Estimates from a network trained on simulations for materials that may not exist (not simulated directly).

Crystal  Symmetry  System  Method  Remark  Result
tetragonal PtSbSi(112) surface  #129  -  ML-DFT (r2SCAN)  -  work function 4.73 eV
Ca6InN5  P63/mcm  (10-12) surface  ML-DFT (r2SCAN)  -  ionization energy 2.77 eV
orthorhombic Au₃In₂Sb  #71  -  ML-DFT (r2SCAN)  -  bulk modulus 82 GPa
Y3RuSb4  R-3m  -  ML-r²SCAN+rVV10  -  energy of formation -0.89 eV/atom
NiSi₂(110)/1L GeSe contact  -  -  ML-r²SCAN+rVV10 with HSE06 band edges  this method failed a lab check  electron barrier 1.09 eV
monoclinic Zr₂Si₃Bi₂Sb₃Rh₃  #8  -  ML-r²SCAN+rVV10  -  plasma frequency 2.84 eV
orthorhombic Be₃AlAsTe₃  #31  -  ML-HSEsol  -  electronic permittivity 7.29
tetragonal Ba₂Zn₁₈Cd₃Pt₄Rh₁₂  #107  -  ML-PBEsol + spin-orbit coupling  -  phonon-limited resistivity at 300 K 22.5 μΩ cm